Estimated by a model fitted to DFT

| compound | functional | remark | result |
|---|---|---|---|
| face-centered cubic rhodium(100) deposited on hexagonal Hf5Ge3(0001) | ML-estimated r2SCAN+rVV10 | - | ideal work of separation (W_sep) 5.44 J/m² |
| Ni(001) on Ga2O3(0001) (corundum structure) | ML-estimated r2SCAN+rVV10 | this method failed a lab check: a work of adhesion's change between two substrates | separation work 1.85 J/m² |
| face-centered cubic aluminum(100) deposited on cubic rubidium sulfide (111) | ML-estimated r2SCAN+rVV10 | this method failed a lab check: work of separation | ideal work of separation (W_sep) 0.26 J/m² |
| trigonal silicon ditelluride (0001) deposited on α-Li2O(111) | ML-estimated r2SCAN+rVV10 | this method failed a lab check: work of separation | ideal work of separation (W_sep) 0.28 J/m² |
| cubic erbium antimonide (100) deposited on orthorhombic zirconium monosilicide (010) | ML-estimated r2SCAN+rVV10 | - | ideal work of separation (W_sep) 1.38 J/m² |
| cubic Mo3Ga(110) deposited on rhombohedral KSmS2(10-14) | ML-estimated r2SCAN+rVV10 | this method failed a lab check: work of separation | ideal work of separation (W_sep) 1.74 J/m² |
| kesterite-type CZTS(100) deposited on monoclinic hafnium triselenide (001) | ML-estimated r2SCAN+rVV10 | - | ideal work of separation (W_sep) 0.19 J/m² |
| tetragonal barium calcium tungstate (110) deposited on tetragonal scandium phosphate (110) | ML-estimated r2SCAN+rVV10 | - | ideal work of separation (W_sep) 1.03 J/m² |
| hexagonal niobium disilicide (0001) deposited on face-centered cubic lead(111) | ML-estimated r2SCAN+rVV10 | - | ideal work of separation (W_sep) 1.68 J/m² |
| tetragonal tin(100) deposited on cubic germanium(100) | ML-estimated r2SCAN+rVV10 | this method failed a lab check: work of separation | ideal work of separation (W_sep) 1.24 J/m² |
| Si-terminated pentatungsten trisilicide (110) with a barium(110) overlayer | ML-estimated r2SCAN+rVV10 | this method has passed no lab check, and failed one on pairs that react | separation work 1.93 J/m² |
| delafossite PtCoO2(0001) deposited on hexagonal AuSn(10-11) | ML-estimated r2SCAN+rVV10 | - | ideal work of separation (W_sep) 3.82 J/m² |